ordered YTe0.2Se0.8 in C2/m
functional: ML-r²SCAN
modulus of rigidity: 34.4 GPa

Nb8O9N7 in P1
functional: ML-r²SCAN
modulus of rigidity: 92 GPa